Cr$_2$SnO$_5$ (space group P-1, #2)
functional: ML-r2SCAN+rVV10
predicted energy band gap: 1.94 eV

Tl(0001) on NbB(010) (CrB structure)
functional: ML-r2SCAN+rVV10
remark: this method failed a lab check
ideal work of separation (W$_{sep}$): 2.22 J/m^2

Al$_2$TiSe$_4$ (space group P-3m1, #164)
functional: ML-r2SCAN+rVV10
heat of formation: -1.06 eV/atom

SrBiPaO2 (space group P1)
functional: ML-r²SCAN
ε(0): 27.2

AlAs0.9375P0.0625/Al0.875Ga0.125As0.875Sb0.125 on GaAs(001)
functional: ML-HSE06 + SOC
remark: this method failed a lab check
conduction band lineup (second layer measured from the first layer): 0.05 eV

crystalline AlTaC$_2$/a-Al$_2$O$_3$ interface
functional: ML-r²SCAN
remark: a learned potential made the glass; this method failed a lab check
WF_eff: 4.30 eV

Nb$_4$MnSi$_3$ (101) surface (space group I4/mcm, #140)
functional: ML-r²SCAN
electron work function: 4.09 eV

K$_2$U$_3$Al$_2$Sb$_3$S$_2$N$_4$ (space group Pmmm, #47)
functional: ML-r²SCAN
predicted energy band gap: 0.00 eV

Y3Pd3Bi4 (space group I-43d), Bi vacancy
functional: ML-DD-RSH-CAM
remark: further charges may be stable
(0/-1) acceptor level above the valence band: 0.42 eV

CuPd(110) coating on Al-ended LiAlO$_2$(101) (γ-LiAlO2 type)
functional: ML-r2SCAN+rVV10 with HSE06 band edges
n-type SBH: 3.56 eV

Au$_3$Cu/diamond(110) Schottky junction
functional: ML-r2SCAN with HSE06 band edges
remark: this method failed a lab check
n-type SBH: 3.85 eV

ZrCu$_5$/Si(100) Schottky junction, with As segregated at the interface
functional: ML-r2SCAN with HSE06 band edges
remark: this method failed a lab check
n-type SBH: 0.22 eV

Ca2NiC (space group P-6m2), (10-10) surface
functional: ML-r²SCAN
surface energy: 0.82 J/m^2

Nb$_3$Sb/GaN(10-10) Schottky junction
functional: ML-r2SCAN with HSE06 band edges
remark: this method failed a lab check
n-type SBH: 0.86 eV

GaSb/MgSeTe (Te content 68.75%) heterojunction on a (110) GaSb substrate
functional: ML-HSE06 + SOC
remark: this method failed a lab check
valence band lineup (first layer measured from the second layer): 1.61 eV

amorphous Al54Zr22Ga15Sn9 oxide
functional: ML-r2SCAN+rVV10
remark: a learned potential made the glass
material density: 4.44 g/cm³